Task: estimate the ML-r2SCAN+rVV10 result for orthorhombic Co$_{2}$TaTe$_{2}$ in Pbam, no. 55.
Answer: enthalpy of formation -0.23 eV atom⁻¹